Properties predicted by machine learning for real and hypothetical materials

ML-r²SCAN+rVV10 gives 1L GaS on a TiN(100) electrode a unrelaxed work of separation of 0.70 J/m².